ML-DFT (r2SCAN) predicts that tetragonal Y$_{3}$Rh$_{5}$In$_{2}$ in P4/mbm, No. 127 has a lowest plasmon of 11.6 eV.
ML-DFT (r2SCAN) gives rhombohedral Y$_{8}$Sc$_{9}$SiNi$_{2}$ in R3, No. 146 a lowest plasmon of 12.6 eV.
ML-DFT (r2SCAN) gives Al2Ga2Fe2Ru3 in P-3m1 a lowest plasmon of 20.2 eV.
ML-DFT (r2SCAN) predicts that tetragonal Ta$_{4}$Co$_{3}$Sc in P4/mmm, No. 123 has a lowest plasmon of 18.9 eV.
ML-DFT (r2SCAN) gives tetragonal Hf$_{3}$Mn$_{2}$Cu$_{6}$Au$_{3}$ in P4/mmm, No. 123 a lowest plasmon of 13.3 eV.
ML-DFT (r2SCAN) predicts that Pr4CoGa12 in Im-3m has a lowest plasmon of 14.0 eV.
ML-DFT (r2SCAN) predicts that rhombohedral Co$_{2}$GaC in R-3m, No. 166 has a lowest plasmon of 16.1 eV.
ML-DFT (r2SCAN) gives cubic Sc$_{3}$Nb$_{4}$In$_{8}$Pt$_{15}$ in Im-3m, No. 229 a lowest plasmon of 12.8 eV.